Surrogate-model predictions

ML-HSE06 predicts that a S_O-Ba_Zr pair in monoclinic zirconium(IV) oxide has a pairing energy for Ba_Zr²⁻ + S_O⁰ → (Ba_Zr-S_O)²⁻ (positive = bound) of 0.57 eV. ML-predicted HSE06 predicts that a S_O-As_O pair in magnesium monoxide (MgO) (remark: shallow levels aren't counted) has a transition level ε(+/0) measured from the VBM of 2.63 eV. estimated HSE06 gives Be on Si's site next to interstitial Cl in 4H-SiC [P63mc] a pairing energy for Be_Si²⁻ + Clᵢ⁺ → (Be_Si-Clᵢ)⁻ (positive = bound) of 2.57 eV. ML-HSE06 predicts that interstitial Fe next to interstitial Li in diamond cubic Si [Fd-3m] has a pairing energy for neutral pair from neutral constituents (positive = bound) of 0.17 eV. ML-predicted HSE06 predicts that Nb on W's site next to Sc on W's site in 2H-WS2 [P63/mmc] (remark: shallow levels aren't counted) has a transition level ε(2-/3-) measured from the VBM of 1.11 eV. ML-predicted HSE06 predicts that N on O's site next to Si on O's site in monoclinic HfO2 [P21/c] has a pairing energy for N_O⁻ + Si_O²⁻ → (N_O-Si_O)³⁻ (positive = bound) of -0.33 eV. ML-estimated HSE06 gives a Li_Ti-F_O pair in anatase titanium(IV) oxide a pairing energy for F_O⁺ + Li_Ti³⁻ → (F_O-Li_Ti)²⁻ (positive = bound) of 0.66 eV. surrogate HSE06 gives a V_As-Hf_In pair in CuAu-type InGaAs₂ (ordered alloy) a pairing energy for neutral pair from neutral constituents (positive = bound) of -0.02 eV. ML-estimated HSE06 gives a Hᵢ-Cuᵢ pair in α-quartz silicon(IV) oxide [P3₂21, #154] (remark: shallow levels aren't counted) a transition level ε(2+/0) measured from the VBM of 3.42 eV. ML-predicted HSE06 gives a W_Ga-Li_Ga pair in gallium mononitride (GaN) (remark: shallow levels aren't counted) a transition level ε(2+/+) measured from the VBM of 0.01 eV. ML-predicted HSE06 predicts that Ca on Ga's site next to a vacancy of O in beta-Ga2O3 [C2/m] has a pairing energy for neutral pair from neutral constituents (positive = bound) of 2.38 eV. surrogate HSE06 predicts that a K_Si-B_Si pair in disilicon dinitride oxide (Si₂N₂O) [Cmc2₁, #36] (remark: shallow levels aren't counted) has a transition level ε(0/-) measured from the VBM of 1.8 eV. ML-HSE06 gives a S_O-Nb_Zn pair in zinc monoxide (ZnO) a pairing energy for n-type limit, E_F = E_c (positive = bound) of 0.01 eV. surrogate HSE06 predicts that Se migration by the interstitial mechanism in Ge [Fd-3m] (diamond-cubic, charge +1) has a migration barrier of 1.15 eV. estimated HSE06 gives a Liᵢ-Crᵢ pair in gallium monoarsenide (GaAs) (remark: shallow levels aren't counted) a transition level ε(2+/+) measured from the VBM of 0.61 eV. ML-HSE06 predicts that Cu on B's site next to Nb on B's site in h-BN [P63/mmc] has a pairing energy for Cu_B⁻ + Nb_B⁰ → (Cu_B-Nb_B)⁻ (positive = bound) of 2.27 eV. ML-predicted r²SCAN predicts that the Mn–vacancy pair moving on the In sublattice in indium monophosphide (InP) (charge state -1) has a migration barrier of 1.89 eV. ML-estimated HSE06 gives Nb on Ca's site next to interstitial C in CaF2 [Fm-3m] (remark: shallow levels aren't counted) a transition level ε(2+/+) measured from the VBM of 4.17 eV. estimated HSE06 predicts that a Cuᵢ-C_O pair in alpha-aluminum(III) oxide [R3̄c, #167] has a pairing energy for C_O⁻ + Cuᵢ⁺ → (C_O-Cuᵢ)⁰ (positive = bound) of 1.69 eV. ML-predicted HSE06 predicts that a Zr_Zn-Al_Zn pair in zinc monoselenide (ZnSe) has a pairing energy for p-type limit, E_F = E_v (positive = bound) of -0.61 eV. ML-estimated HSE06 gives interstitial Be diffusion in zinc telluride (ZnTe) (charge state +2) a migration barrier of 0.59 eV. ML-HSE06 gives a S_O-Li_In pair in bixbyite diindium trioxide [Ia3̄, #206] (remark: shallow levels aren't counted) a transition level ε(0/2-) measured from the VBM of 2.54 eV. ML-predicted HSE06 predicts that interstitial O diffusion in aluminium arsenide (AlAs) (charge state 0) has a migration barrier of 2.34 eV. ML-HSE06 gives a Liᵢ-Kᵢ pair in cubic boron monoarsenide [F4̄3m, #216] (remark: shallow levels aren't counted) a transition level ε(2+/0) measured from the VBM of 1.64 eV.